Rb2AgTaS4 (space group Fddd, no. 70), Rb_{Ag} center, at the chemical potential limit most favorable to the defect
functional: ML-r²SCAN+rVV10 with HSE06 band edges
remark: further charges may be stable
formation energy with Fermi level in mid gap: 1.78 eV

SnO3 (space group Cmcm, no. 63), Br_{O} center, at the chemical potential limit most favorable to the defect
functional: ML-r²SCAN+rVV10 with HSE06 band edges
remark: further charges may be stable
formation energy with Fermi level in mid gap: 2.13 eV

LiCaP (space group P63mc), Ni on Li's site, in the growth that favours it most
functional: ML-r²SCAN+rVV10 with HSE06 band edges
remark: further charges may be stable
formation energy with Fermi level in mid gap: 1.03 eV

Cu2InCS4 (space group I-42m), Au on Cu's site, in the growth that favours it most
functional: ML-r²SCAN with HSE06 band edges
remark: further charges may be stable
formation energy with Fermi level in mid gap: 0.58 eV

YScTe3 (space group Fdd2), Zr on Sc's site, in the growth that favours it most
functional: ML-r²SCAN with HSE06 band edges
remark: further charges may be stable
formation energy with Fermi level in mid gap: 0.09 eV

lanthanum indium oxide (space group Pnma, no. 62), In_{La} center, at the chemical potential limit most favorable to the defect
functional: ML-r²SCAN with HSE06 band edges
remark: further charges may be stable
formation energy with Fermi level in mid gap: 0.98 eV

Be2SnSiAs4 (space group I-4, no. 82), Mg_{Be} center
functional: an ML model of the study of a defect (r²SCAN, against HSE06's band edges)
remark: further charges may be stable
defect's formation energy in mid-gap, under the growth that favours it: 0.40 eV

BaSr2MgSi2O8 (space group P-3m1, no. 164), Na_{Sr} center, at the chemical potential limit most favorable to the defect
functional: ML-r²SCAN with HSE06 band edges
remark: further charges may be stable
formation energy with Fermi level in mid gap: -0.89 eV

LaSr2NbN4 (space group Pmn2_1, no. 31), Nb_{Sr} center, at the chemical potential limit most favorable to the defect
functional: ML-r²SCAN with HSE06 band edges
remark: further charges may be stable
formation energy with Fermi level in mid gap: 1.75 eV

Ca2P2S6 (space group P2_1/c, no. 14), F_{S} center, at the chemical potential limit most favorable to the defect
functional: ML-r²SCAN with HSE06 band edges
remark: further charges may be stable
formation energy with Fermi level in mid gap: 1.40 eV

CaInCrSe4 (space group Imma, no. 74), substitutional vanadium impurity at the Cr site, at the chemical potential limit most favorable to the defect
functional: ML-r²SCAN+rVV10 with HSE06 band edges
remark: further charges may be stable
formation energy with Fermi level in mid gap: 0.45 eV